# A fitted model's guesses for materials that may not exist

Within ML-DFT-r2SCAN, KBiF₄ (space group Ama2, No. 40) is found to have a clamped-ion permittivity ε_∞ computed with the r2SCAN functional of 2.59. Sb₂Cu₅B₄O₁₄ (space group P1̄, No. 2) was studied in ML-r²SCAN and HSE06, where its optical permittivity ε_opt equals 3.74. Within ML-DFT-r2SCAN, S6Te (space group Cmcm) is found to have a clamped-ion permittivity ε_∞ computed with the r2SCAN functional of 6.17. Within ML-DFT-HSE06, Na2MoO4 (space group Fd-3m) is found to have an optical permittivity ε_opt of 2.78. Within ML-DFT-HSE06, Ga₄Se₃S (space group P2₁/m, No. 11) is found to have an optical permittivity ε_opt of 6.44. Within ML-DFT-HSE06, K2Ag2ThS4 (space group C2/m) is found to have an optical permittivity ε_opt of 4.91. MgInScSnN₄ (space group Pc, No. 7) was studied in ML-r²SCANh, where its optical permittivity ε_opt equals 5.45. Pb₄ZnMgSi₄O₁₄ (space group P4̄, No. 81) was studied in ML-DFT-r2SCAN, where its optical permittivity ε_opt equals 3.67. CuGaON (space group Pca21) was studied in ML-DFT-r2SCAN, where its optical permittivity ε_opt equals 7.03. Within ML-DFT-HSE06, AuIr(SO4)2 (space group C2/m) is found to have an optical permittivity ε_opt of 3.24. Within ML-DFT-r2SCAN, Rb9Cd3As18P7 (space group P63/mmc) is found to have an optical permittivity ε_opt of 6.01. Within ML-DFT-r2SCAN, BaSr2Ti2O7 (space group I4/mmm) is found to have an optical permittivity ε_opt of 5.01. Within ML-DFT-HSE06, cesium sodium lanthanum chloride (space group Fm3̄m, No. 225) is found to have an optical permittivity ε_opt of 2.63. Within ML-DFT-r2SCAN, strontium orthotitanate (space group I4/mmm, No. 139) is found to have an optical permittivity ε_opt of 4.57. Within ML-DFT-HSE06, RbK3Zn2Sn2 (space group Pm) is found to have an optical permittivity ε_opt of 8.6. Within ML-DFT-HSE06, Ca2Ti3O8 (space group C2/m) is found to have an optical permittivity ε_opt of 4.13. Within ML-DFT-HSE06, Mg(AsF₆)F (space group Imma, No. 74) is found to have an optical permittivity ε_opt of 1.86. Gd₃(LuO₃)₂F₃ (space group P3m1, No. 156) was studied in ML-DFT-HSE06, where its optical permittivity ε_opt equals 3.44. DyYO₃ (space group Pmmn, No. 59) was studied in ML-DFT-HSE06, where its optical permittivity ε_opt equals 3.74. YZrSbO₆ (space group Pna2₁, No. 33) was studied in ML-r²SCANh, where its optical permittivity ε_opt equals 3.97. Al2AsP (space group I-42d) was studied in ML-r²SCAN and r²SCAN+rVV10, where its optical permittivity ε_opt equals 7.82. Within ML-r²SCAN and HSE06, YTeO3(NO3) (space group Cmce) is found to have an optical permittivity ε_opt of 3.13. Cs4BeBiAs (space group P21/m) was studied in ML-r²SCAN and r²SCAN+rVV10, where its optical permittivity ε_opt equals 5.55. Ba3Sr9Ge2S22 (space group P4/mmm) was studied in ML-DFT-HSE06, where its optical permittivity ε_opt equals 4.73. BeGeN₂ (space group Pna2₁, No. 33) was studied in ML-DFT-HSE06, where its optical permittivity ε_opt equals 4.78. SbBr3 (space group Pnma) was studied in ML-DFT-r2SCAN, where its clamped-ion permittivity ε_∞ computed with the r2SCAN functional equals 4.30. Within ML-DFT-HSE06, KNi(CO3)F (space group Pmc21) is found to have an optical permittivity ε_opt of 2.52. FrSr₂Ta₃O₁₀ (space group Cm, No. 8) was studied in ML-DFT-r2SCAN, where its clamped-ion permittivity ε_∞ computed with the r2SCAN functional equals 4.11. U₃GaCu₃SbPbO₁₈ (space group Fdd2, No. 43) was studied in ML-DFT-r2SCAN, where its optical permittivity ε_opt equals 5.41. Within ML-DFT-r2SCAN, Sr₄La₄Te₅Se₅ (space group Cmce, No. 64) is found to have a clamped-ion permittivity ε_∞ computed with the r2SCAN functional of 6.75. sodium selenate (space group Cmcm, No. 63) was studied in ML-DFT-r2SCAN, where its optical permittivity ε_opt equals 2.42. Ra₂ZnTeO₆ (space group P6₃mc, No. 186) was studied in ML-DFT-r2SCAN, where its optical permittivity ε_opt equals 4.01.